{"compound": "TmBiO3", "space_group": "Pnma", "method": "ML-DFT-r2SCAN", "remark": "without LO-TO splitting", "top optical phonon [cm⁻¹]": 587}
{"compound": "monoclinic AgNbP₂O₈", "space_group": "C2/m", "method": "ML-DFT-r2SCAN", "remark": "without LO-TO splitting", "top optical phonon [cm⁻¹]": 1261}
{"compound": "monoclinic MnZn₃F₈", "space_group": "Cm", "method": "ML-r2SCAN+U", "remark": "without LO-TO splitting", "top optical phonon [cm⁻¹]": 542}
{"compound": "FrK2RbOs2O6", "space_group": "P-3", "method": "ML-HSEsol", "remark": "without LO-TO splitting", "top optical phonon [cm⁻¹]": 908}
{"compound": "Bi4O3", "space_group": "R-3m", "method": "ML-r2SCAN+rVV10", "remark": "without LO-TO splitting", "top optical phonon [cm⁻¹]": 431}
{"compound": "orthorhombic GaRh₅Nb₄", "space_group": "Pmmm", "method": "ML-DFT-r2SCAN", "remark": "without LO-TO splitting", "top optical phonon [cm⁻¹]": 256}
{"compound": "trigonal YSiLaO₅", "space_group": "P3₁", "method": "ML-DFT-r2SCAN", "remark": "without LO-TO splitting", "top optical phonon [cm⁻¹]": 954}
{"compound": "AgMg2GaS4", "space_group": "I-42m", "method": "ML-DFT-r2SCAN", "remark": "without LO-TO splitting", "top optical phonon [cm⁻¹]": 363}
{"compound": "orthorhombic Y₅La₂C₉N₁₉", "space_group": "F222", "method": "ML-DFT-r2SCAN", "remark": "without LO-TO splitting", "top optical phonon [cm⁻¹]": 2240}
{"compound": "trigonal Ru₂MgSrO₈", "space_group": "P-3m1", "method": "ML-r2SCAN+U", "remark": "without LO-TO splitting", "top optical phonon [cm⁻¹]": 904}
{"compound": "triclinic Mg₅Y₂La₃Sb₃O₈", "space_group": "P-1", "method": "ML-DFT-r2SCAN", "remark": "without LO-TO splitting", "top optical phonon [cm⁻¹]": 586}
{"compound": "Nd3MgAlS7", "space_group": "P63", "method": "ML-DFT-r2SCAN", "remark": "without LO-TO splitting", "top optical phonon [cm⁻¹]": 482}
{"compound": "monoclinic ScSbO₄", "space_group": "C2/c", "method": "ML-DFT-r2SCAN", "remark": "without LO-TO splitting", "top optical phonon [cm⁻¹]": 750}
{"compound": "rhombohedral Pt₂SeO", "space_group": "R-3m", "method": "ML-DFT-r2SCAN", "remark": "without LO-TO splitting", "top optical phonon [cm⁻¹]": 501}
{"compound": "monoclinic MgAg₂SiSeTe₃", "space_group": "Cm", "method": "ML-r2SCANh", "remark": "without LO-TO splitting", "top optical phonon [cm⁻¹]": 383}
{"compound": "cubic HgS", "space_group": "F-43m", "method": "ML-DFT-r2SCAN", "remark": "without LO-TO splitting", "top optical phonon [cm⁻¹]": 192}